Approximate values: calculated results with some random noise added.

Our approximate hybrid DFT (HSE06) estimate of the complex binding energy (isolated defects minus complex) for neutral defects for the W-Cl pair (W_Mo–Cl_S) in 2H-MoS2 (P63/mmc) is about 0.3 eV.
Estimated ε(2+/1+) − Ev for the O-H pair (O_i–H_i) in m-HfO2 (approximate PBE0): about 0.4 eV.
System: Cl on O's site next to Zn on Al's site in α-Al2O3 (R-3c); functional: approximate hybrid DFT (HSE06); Ec − ε(2+/1+): 7.50 eV.
Using approximate r2SCAN (VASP, on a learned potential's structure, cutoff ev: 450, mesh ang: 32, semicore: True), we find that the grain boundary segregation energy per defect for a (10-11) grain boundary in Ru with O for its tight atom is about -1.20 eV.
The approximate r2SCAN+rVV10 with HSE06 band edges prediction for the conduction band offset ΔEc (positive if lower in AlGaAs2) of a cubic PbS(100)/tetragonal AlGaAs2(100) [zincblende (110)] heterostructure is about -1.6 eV.
The value we adopt for the approximate r2SCAN+rVV10 with HSE06 band edges valence band offset ΔEv (positive if lower in La2TiO5) of a rhombohedral BaTiO3(11-20)/orthorhombic La2TiO5(001) heterostructure is about 0.13 eV.
If approximate DFT (r2SCAN) is used for vacancy-mediated Re diffusion on the Ti sublattice in C54 TiSi2 (remark: In r2SCAN the search met a form with two or more host atoms on other elements' sites, 1.6 eV under the path's top), the resulting 3D migration barrier is about 5.2 eV.
Approximate r2SCAN+rVV10 with HSE06 band edges electron Schottky barrier for hexagonal Pm(0001) on top of rhombohedral Bi2Te3(0001) (remark: this method failed a lab check: a barrier's change between two metals on one substrate; 4f levels left out): about -0.37 eV.
In approximate DFT (r2SCAN), the metastable ε(4+/3+) − Ev associated with the H-Cl pair (H_i–Cl_O) in monoclinic ZrO2 (P21/c) is about -0.6 eV.
When Cmcm Sr2Ta2O7(010) on Pnma SrHfO3(001) is treated with approximate r2SCAN+rVV10 with HSE06 band edges, the conduction band offset ΔEc (positive if lower in SrHfO3) is about -1.95 eV.
Note on Y5Si3 on Si(111), with segregated Se (remark: this method failed its lab check): electron Schottky barrier with approximate r2SCAN with HSE06 band edges is about 0.0 eV.
